formula & space group & case & method & remark & result \\
\hline
ordered Mg5Zn3Si1.5Ge1.5WO17 & P21 & - & ML-DFT-r2SCAN & - & bulk modulus 122 GPa \\
I41/amd Zr9S2(101) on Pnma IrSi(011) & - & - & ML-r²SCAN+rVV10 & this method failed a lab check & work of separation 4.1 J/m² \\
CdGaSbTe & R3m & - & ML-r²SCAN+rVV10, quasi-harmonic to first order & - & mean linear thermal expansion at 300 K by r2SCAN 6 10⁻⁶/K \\
CsLaAs4Ir2Ru2(10-10) surface & P3m1 & - & ML-DFT-PBEsol & - & work function 3.6 eV \\
Co(0001) in contact with Nb-ended Nb2AlC(0001) & - & - & ML-r²SCAN+rVV10 & this method failed a lab check & work of separation 5.1 J/m² \\
LaNaMgTe3 & P21/m & at 300 K & ML-r²SCAN+rVV10 & - & isotopically pure lattice thermal conductivity 1.0 W/(m K) \\
interface of Sr0.5Pb0.5Sn0.75Ti0.25O3 with KNbO3 grown on Sr0.5Pb0.5Sn0.75Ti0.25O3(001) & - & - & an ML model of a dielectric-dependent hybrid + spin-orbit coupling & this method failed a lab check & hole barrier from the first layer into the second 0.5 eV \\
magnesium silicon nitride & Pna21 & substitutional C on the N site (C_N) & ML-r²SCAN with HSE06 band edges & further charges may be stable & transition level above valence band (+1/0) 0.9 eV \\
Fe4CoIn2P & I4/mcm & - & ML-DFT-r2SCAN & - & bulk modulus 119 GPa \\
a-Sc-B-Zr-O-N (cation ratio Sc:B:Zr = 44:41:15, N/(N+O) = 0.5) & - & - & ML-r²SCAN+rVV10 & a learned potential made the glass & Young's modulus 123 GPa \\
K2PdSnTe4 & I4/mcm & - & ML-r²SCAN+rVV10 & - & energy of formation -0.7 eV per atom \\
CuPd2Ga & P4/mmm & - & ML-DFT-r2SCAN & - & resistivity at 300 K 8 μΩ cm \\
CaAl7Ga2Pt & Imm2 & - & ML-DFT-r2SCAN & - & bulk modulus 82 GPa \\
SrPd(SO3)2 & P-1 & - & ML-DFT-r2SCAN & - & mean electron mass 5 electron masses \\
HgSe & P3221 & La on Hg's site, in the growth that favours it most & ML-r²SCAN+rVV10 with HSE06 band edges & further charges may be stable & formation energy with Fermi level in mid gap 0.9 eV \\
TiMnIr2(110) surface & Fm-3m & - & ML-DFT-r2SCAN & - & work function 4.7 eV \\